# Properties predicted by machine learning for known or invented materials (not calculations)

1. Sn₃AuNa₂ [Pmma]: ML-r2SCAN meta-GGA formation energy per atom -0.25 eV/atom
2. Rh₆Ir₂NiCo₆Ga [F-43m]: ML-r2SCAN meta-GGA formation energy per atom -0.03 eV/atom
3. In₆Ir₆Sr [Immm]: ML-r2SCAN meta-GGA formation energy per atom -0.27 eV/atom
4. C14H18Ag2Cl4N2 [P-1]: ML-r2SCAN+rVV10 formation energy per atom -0.19 eV/atom
5. Pd₆YNaO₈ [Pm-3n]: ML-r2SCAN meta-GGA formation energy per atom -1.24 eV/atom
6. Ga₂HfZr [Cmmm]: ML-r2SCAN meta-GGA formation energy per atom -0.61 eV/atom
7. AlAcSe₃ [R3m]: ML-rev-vdW-DF2 formation energy per atom -1.45 eV/atom
8. PdNiY₃ [C2/m]: ML-r2SCAN+rVV10 formation energy per atom -0.46 eV/atom